Values estimated by a neural network for materials that may not exist (not first-principles results):

Q: What does ML-r2SCAN+rVV10 give for WN(10-10) deposited on Ba4As2O(001) (remark: this method failed a lab check)?
A: The ideal work of separation (W_sep) is 1.0 J m-2.

Q: What does ML-r2SCAN+rVV10 give for Ta(110) deposited on Cu2O(110) (remark: this method failed a lab check)?
A: The ideal work of separation (W_sep) is 4.2 J m-2.

Task: estimate the ML-r2SCAN+rVV10 result for F-43m CdS(110) on P-6m2 TaN(10-10) (remark: this method failed a lab check).
Answer: ideal work of separation (W_sep) 0.5 J m-2

Task: estimate the ML-r2SCAN+rVV10 result for SiO2(101) [P41212] deposited on YGe(001) (remark: this method failed a lab check).
Answer: ideal work of separation (W_sep) 2.3 J m-2

Task: estimate the ML-r2SCAN+rVV10 result for Ti2O(0001) deposited on RbTbSe2(10-11) (remark: this method failed a lab check).
Answer: ideal work of separation (W_sep) 1.1 J m-2

Q: What does ML-r2SCAN+rVV10 give for Cr3C2(001) deposited on GeSb2Te4(0001) (remark: this method failed a lab check)?
A: The ideal work of separation (W_sep) is 1.7 J m-2.

Q: What does ML-r2SCAN+rVV10 give for V8N(100) deposited on RbAu(110) (remark: this method failed a lab check)?
A: The ideal work of separation (W_sep) is 1.9 J m-2.

Task: estimate the ML-r2SCAN+rVV10 result for AgScO2(01-12) deposited on TaSe3(10-2) (remark: this method failed a lab check).
Answer: ideal work of separation (W_sep) 0.4 J m-2

Q: What does ML-r2SCAN+rVV10 give for P63mc GaN(10-10) on Pm-3m CuAu3(100) (remark: this method failed a lab check)?
A: The ideal work of separation (W_sep) is 2.1 J m-2.

Task: estimate the ML-r2SCAN+rVV10 result for MgSc2S4(110) deposited on Pd(100) (remark: this method failed a lab check).
Answer: ideal work of separation (W_sep) 2.0 J m-2

Task: estimate the ML-r2SCAN+rVV10 result for Ta2Te3(20-1) deposited on InSb(110) (remark: this method failed a lab check).
Answer: ideal work of separation (W_sep) 0.2 J m-2

Task: estimate the ML-r2SCAN+rVV10 result for TaB2(0001) deposited on monoclinic Al2O3(100) (remark: this method failed a lab check).
Answer: ideal work of separation (W_sep) 1.0 J m-2